Estimated by a model fitted to DFT

We ran estimated hybrid DFT (HSE06) on As on O's site next to interstitial K in HfO2 (space group Pca21) and found that its binding energy of the complex (positive if bound) for As_O••••• + Kᵢ• ⇌ (As_O–Kᵢ)•••••• is -0.5 eV.

When Ge on Ga's site next to interstitial C in wurtzite GaN (space group P63mc) is calculated with estimated hybrid DFT (HSE06), the binding energy of the complex (positive if bound) for Ge_Ga• + Cᵢ× ⇌ (Ge_Ga–Cᵢ)• is 0.15 eV.

When the complex formed by interstitial chromium and interstitial oxygen in aluminium nitride (AlN) is calculated with ML-predicted hybrid DFT (HSE06), the binding energy of the complex (positive if bound) for neutral pair from neutral constituents is 2.78 eV.

When the complex formed by interstitial cobalt and interstitial hydrogen in elemental silicon (Si) is calculated with estimated hybrid DFT (HSE06), the binding energy of the complex (positive if bound) for Coᵢ• + Hᵢ• ⇌ (Coᵢ–Hᵢ)•• is -0.2 eV.

When W on Ga's site next to Zr on Ga's site in zinc-blende GaAs (space group F-43m) is calculated with ML-estimated hybrid DFT (HSE06), the binding energy of the complex (positive if bound) for W_Ga′ + Zr_Ga• ⇌ (W_Ga–Zr_Ga)× is 0.45 eV.